Compound; Space group; Method; Estimated bandgap [eV]
Bi4FeIn7O18; P2, monoclinic; ML-r²SCAN+U; 2.62
B6Ni21Yb2; Fm-3m, cubic; ML-r2SCAN meta-GGA; 0.00
Au13BiCu5Pd2Rh4; P4/mmm, tetragonal; ML-r2SCAN meta-GGA; 0.00
CaCuTi4; P-6m2, hexagonal; ML-r2SCAN meta-GGA; 0.00